Surrogate-model predictions

Within ML-predicted r2SCAN+rVV10, Pb (111)/RuO2 (110) (rutile structure) (remark: this method has passed no lab check, and failed one on pairs that react) is found to have a separation work of 1.4 J m-2. NaCl (100) covered by Zr3Ge (100) was studied in ML-predicted r2SCAN+rVV10 (remark: this method failed a lab check: work of separation), where its ideal work of separation (W_sep) equals 0.8 J m-2. P-6m2 TaN(10-11) on F-43m GaSb(111)A was studied in ML-predicted r2SCAN+rVV10 (remark: this method failed a lab check: work of separation), where its ideal work of separation (W_sep) equals 2.6 J m-2. Within ML-predicted r2SCAN+rVV10, RbO (001) covered by Ti2AlC (0001) (remark: this method failed a lab check: work of separation) is found to have an ideal work of separation (W_sep) of 0.3 J m-2. Within ML-predicted r2SCAN+rVV10, BaSb2O6 (11-20) covered by LaPt2 (111) (remark: this method failed a lab check: work of separation) is found to have an ideal work of separation (W_sep) of 3.4 J m-2. Within ML-predicted r2SCAN+rVV10, AgGaTe2 (101) covered by CuSe2 (010) (remark: this method failed a lab check: work of separation) is found to have an ideal work of separation (W_sep) of 0.3 J m-2. SrMg2Bi2 (10-11) covered by HfGe2 (001) was studied in ML-predicted r2SCAN+rVV10 (remark: this method failed a lab check: work of separation), where its ideal work of separation (W_sep) equals 1 J m-2. Within ML-predicted r2SCAN+rVV10, PtF4 (110) covered by CuAlSe2 (103) is found to have an ideal work of separation (W_sep) of 1.8 J m-2.